Surrogate-model predictions

Mo on Si's site next to vanadium (V, which isn't a vacancy) on Si's site in 4H-SiC (space group P63mc) was studied in estimated HSE06 (remark: shallow levels aren't counted), where its transition level ε(+2/+1) measured from the VBM equals 0.54 eV.
The Mg_Zn-Mn_Zn pair in wurtzite ZnO (space group P63mc) was studied in ML-predicted HSE06 (remark: shallow levels aren't counted), where its +1/0 level, VBM-referenced equals 0.97 eV.
The Cu_Sn substitutional defect and Na substituting for Sn side by side in α-SnO was studied in surrogate HSE06 (remark: shallow levels aren't counted), where its ε(0/-1) above the valence band maximum equals 0.4 eV.
The Mg-on-C substitution directly beside a single Se atom replacing C in diamond was studied in ML-predicted HSE06 (remark: shallow levels aren't counted), where its transition level above valence band (0/-1) equals 4.76 eV.